orthorhombic CaTiO3(100)/orthorhombic RbO(011) interface | ML-r2SCAN+rVV10 (remark: this method failed a lab check) | work of separation 0.4 J/m²
orthorhombic SrSn(010)/rhombohedral Ga2O3(0001) interface, fit 2 | ML-r2SCAN+rVV10 (remark: this method failed a lab check) | work of separation 1.8 J/m²
cubic BaMoO3(100)/tetragonal BaMoO4(001) interface | ML-r2SCAN+rVV10 (remark: this method failed a lab check) | work of separation 1.4 J/m²
cubic LaSn3(100)/cubic Lu2Sn2O7(110) interface | ML-r2SCAN+rVV10 (remark: this method failed a lab check) | work of separation 1.4 J/m²
rhombohedral Ba3Nb2O8(0001)/hexagonal ZnO(0001)A interface, fit 2 | ML-r2SCAN+rVV10 (remark: this method failed a lab check) | work of separation 1.6 J/m²
SnSe(010) [Cmcm]/tetragonal PbF4(001) interface | ML-r2SCAN+rVV10 (remark: this method failed a lab check) | work of separation 1.5 J/m²
cubic BaZrO3(100)/monoclinic TaON(100) interface | ML-r2SCAN+rVV10 (remark: this method failed a lab check) | work of separation 1.5 J/m²
tetragonal Mg2NF(101)/cubic InP(110) interface | ML-r2SCAN+rVV10 (remark: this method failed a lab check) | work of separation 0.7 J/m²
cubic ZnAl2O4(100)/tetragonal GeO2(100) interface | ML-r2SCAN+rVV10 (remark: this method failed a lab check) | work of separation 2.1 J/m²
tetragonal Ba2HfS4(001)/rhombohedral Sb2Te2Se(0001) interface | ML-r2SCAN+rVV10 (remark: this method failed a lab check) | work of separation 0.3 J/m²
cubic MgSe(100)/Al2AsP(001) [P-4m2] [zincblende (100)] interface | ML-r2SCAN+rVV10 (remark: this method failed a lab check) | work of separation 0.9 J/m²
orthorhombic AgCuS(001)/hexagonal Ti2AlC(0001) interface | ML-r2SCAN+rVV10 (remark: this method failed a lab check) | work of separation 3.8 J/m²
cubic SrF2(110)/cubic Xe(100) interface | ML-r2SCAN+rVV10 (remark: this method failed a lab check) | work of separation 0.1 J/m²
cubic NaBr(110)/cubic YPtSb(110) interface | ML-r2SCAN+rVV10 (remark: this method failed a lab check) | work of separation 0.8 J/m²
F-43m ZnTe(111)B on R-3m RbNdS2(10-11) | ML-r2SCAN+rVV10 (remark: this method failed a lab check) | work of separation 0.6 J/m²
cubic Pd(110)/hexagonal BeS(11-20) interface, fit 3 | ML-r2SCAN+rVV10 (remark: this method failed a lab check) | work of separation 1.4 J/m²
Pnma NiGe(101) on R-3m KLuS2(10-14), fit 2 | ML-r2SCAN+rVV10 (remark: this method failed a lab check) | work of separation 1.0 J/m²
C2/m Ga2O3(100) on F-43m TiPtGe(100) | ML-r2SCAN+rVV10 (remark: this method failed a lab check) | work of separation 1.1 J/m²
tetragonal ZnAl2Se4(100)/hexagonal ZnO(11-20) interface | ML-r2SCAN+rVV10 (remark: this method failed a lab check) | work of separation 0.3 J/m²
orthorhombic AlInN2(010) [wurtzite (10-10)]/tetragonal Si3Ge(112) [diamond structure (110)] interface | ML-r2SCAN+rVV10 (remark: this method failed a lab check) | work of separation 2.6 J/m²
cubic BaO(100)/cubic NbC(100) interface, fit 2 | ML-r2SCAN+rVV10 (remark: this method failed a lab check) | work of separation 0.9 J/m²
cubic Cu2O(110)/cubic GaAs(110) interface | ML-r2SCAN+rVV10 (remark: this method failed a lab check) | work of separation 1.3 J/m²
Fd-3m Ge(110) on P63mc Ru7B3(10-10) | ML-r2SCAN+rVV10 (remark: this method failed a lab check) | work of separation 3.4 J/m²
hexagonal Cd(10-10)/cubic KCl(110) interface | ML-r2SCAN+rVV10 (remark: this method failed a lab check) | work of separation 0.3 J/m²
tetragonal Mo2N(001)/tetragonal KGa3(112) interface | ML-r2SCAN+rVV10 (remark: this method failed a lab check) | work of separation 2.0 J/m²
F-43m ZnS(110) on P4/mmm Sr2Nb5O9(001) | ML-r2SCAN+rVV10 (remark: this method failed a lab check) | work of separation 0.8 J/m²
cubic Nb3Te(110)/cubic CsPbF3(100) interface | ML-r2SCAN+rVV10 (remark: this method failed a lab check) | work of separation 1.9 J/m²
I4/m Zr5Te4(110) on Fd-3m C(100) | ML-r2SCAN+rVV10 (remark: this method failed a lab check) | work of separation 2.2 J/m²
orthorhombic SrCO3(001)/tetragonal Ta3B2(111) interface | ML-r2SCAN+rVV10 (remark: this method failed a lab check) | work of separation 1.3 J/m²
P63/mcm Hf5Ge3(10-10) on Cmc21 Bi2SiO5(100), fit 4 | ML-r2SCAN+rVV10 (remark: this method failed a lab check) | work of separation 3.9 J/m²
hexagonal Zr(0001)/cubic Ta(110) interface | ML-r2SCAN+rVV10 (remark: this method failed a lab check) | work of separation 4.3 J/m²
hexagonal YCu5(10-10)/monoclinic TaON(11-1) interface | ML-r2SCAN+rVV10 (remark: this method failed a lab check) | work of separation 2.3 J/m²